TaN(10-10) [P-6m2] grown on hexagonal Ti2GaC(0001) / ML-r2SCAN+rVV10 / shortest nearest-neighbour distance across the interface 2.06 angstrom
RaLu2O4 (Cmcm), at 300 K / ML-r²SCAN / median phonon group velocity (heat-carrying modes) 2.22 km s⁻¹
Sc12In3Ag4As3Ru2 (R-3m) / ML-r²SCAN / Debye temp. 307 K
Ba2SmBiO6 (C2/m, No. 12) / ML-r²SCAN / average speed of sound 2.97 km s⁻¹